Values estimated by a neural network (not first-principles results)

[ML-DFT-r2SCAN] monoclinic Au₄Ca₅ (P2₁/c): predicted E_gap = 0.00 eV
[an ML model of a dielectric-dependent hybrid + spin-orbit coupling] K0.5Na0.5Ta0.75Nb0.25O3/BaTiO3 on PbZrO3(001) (remark: this method failed a lab check): conduction band lineup (BaTiO₃ measured from K₀.₅Na₀.₅Ta₀.₇₅Nb₀.₂₅O₃) = -0.17 eV